Estimated by a model fitted to DFT

## wurtzite GaN, nearest-neighbour pair of the W-on-Ga substitution and Sr on the Ga sublattice
ML-HSE06 results
remark: shallow levels aren't counted
location of ε(+2/+1) above the valence band edge: 1.72 eV

## zinc-blende GaP, vacancy of Ga next to a vacancy of Ga
ML-estimated HSE06 results
remark: shallow levels aren't counted
transition level above valence band (-4/-5): 2.06 eV

## bixbyite Sc2O3, Ga substituting for Sc in the first coordination shell of one Be atom in place of a host Sc atom
surrogate HSE06 results
remark: shallow levels aren't counted
0/-1 level, VBM-referenced: 1.16 eV

## monoclinic HfO2 (P21/c), P replacing an O atom paired with a Sr atom occupying a Hf site
ML-estimated HSE06 results
remark: shallow levels aren't counted
location of ε(+3/+1) above the valence band edge: 2.49 eV

## zinc-blende SiGe, complex of a magnesium atom occupying a silicon site and phosphorus at a germanium site, an ordered alloy
surrogate HSE06 results
remark: shallow levels aren't counted
position of the 0/-1 level above the VBM: 0.08 eV

## 4H-SiC, extra N atom between lattice sites adjacent to Bi at a site normally held by C
ML-predicted HSE06 results
remark: shallow levels aren't counted
E(+1/0) − E_VBM: 1.26 eV

## β-Si3N4, complex of Fe substituting for Si and Mg substituting for Si
estimated HSE06 results
remark: shallow levels aren't counted
thermodynamic charge transition level (0/-1) from the valence band: 0.81 eV

## zinc-blende InP (F-43m), interstitial H next to interstitial Ni
surrogate HSE06 results
remark: shallow levels aren't counted
thermodynamic charge transition level (+1/-1) from the valence band: 1.23 eV

## theta-Al2O3, substitutional Se on the O site and substitutional Te on the O site on neighbouring sites
surrogate HSE06 results
remark: shallow levels aren't counted
transition level above valence band (+4/+3): 0.46 eV

## fluorite CeO2, C_Ce-Sc_Ce complex
ML-predicted HSE06 results
remark: shallow levels aren't counted
+1/0 charge-state transition energy above the VBM: 1.05 eV

## h-BN (P63/mmc), boron vacancy beside sodium substituting for boron
ML-estimated HSE06 results
remark: shallow levels aren't counted
transition level above valence band (-2/-3): 4.64 eV

## wurtzite BeO, Se_O-Sr_Be pair
surrogate HSE06 results
remark: shallow levels aren't counted
transition level above valence band (+1/0): 2.45 eV

## HfZrO4 (Pc), F on O's site next to interstitial N, an ordered alloy
surrogate HSE06 results
remark: shallow levels aren't counted
transition level for +4/+3 relative to the VBM: 1.1 eV

## bixbyite In2O3, Zn_In-N_i complex
estimated HSE06 results
remark: shallow levels aren't counted
transition level for +2/+1 relative to the VBM: 0.96 eV

## bixbyite Y2O3, first-neighbour pair formed by an interstitial F atom and the Ti_Y substitutional defect
ML-estimated HSE06 results
remark: shallow levels aren't counted
thermodynamic 0/-1 level above the valence band: 4.08 eV

## rutile GeO2, 1NN complex of an interstitial Li atom with a single Cd atom replacing Ge
ML-HSE06 results
remark: shallow levels aren't counted
ε(0/-1) referenced to the valence band edge: 0.85 eV

## diamond cubic Si (Fd-3m), Au_Si-Au_Si pair
surrogate HSE06 results
remark: shallow levels aren't counted
thermodynamic 0/-1 level above the valence band: 0.67 eV

## quartz (SiO2) (P3221), Sr_Si substitutional defect and the C_i defect side by side
ML-predicted HSE06 results
remark: shallow levels aren't counted
transition level above valence band (+1/0): 2.76 eV

## antiferrodistortive SrTiO3, C at an O site next to an extra, interstitial Cu atom
ML-estimated HSE06 results
remark: shallow levels aren't counted
+5/+1 thermodynamic level (from VBM): 2.55 eV

## zircon, ZrSiO4, nearest-neighbor pair of P in place of one Si atom and a C atom occupying an O site
estimated HSE06 results
remark: shallow levels aren't counted
+3/+1 level, VBM-referenced: 2.39 eV

## hexagonal La2O3 (P-3m1), 1NN complex of P at a site normally held by La with F at an interstitial site
ML-HSE06 results
remark: shallow levels aren't counted
+1/-1 level, VBM-referenced: 3.89 eV

## monoclinic ZrO2, nearest-neighbor pair of C replacing an O atom and Ba in place of one Zr atom
ML-estimated HSE06 results
remark: shallow levels aren't counted
(-2/-4) level measured from the valence band maximum: 4.21 eV

## zinc-blende BAs, substitutional La on the B site directly beside interstitial Mn
ML-HSE06 results
remark: shallow levels aren't counted
+1/0 level relative to the VBM: 1.37 eV

## bulk 2H-WSe2, one O atom in place of a host Se atom and the Ga_W substitutional defect side by side
ML-predicted HSE06 results
remark: shallow levels aren't counted
-2/-3 ionization level above the VBM: 1.09 eV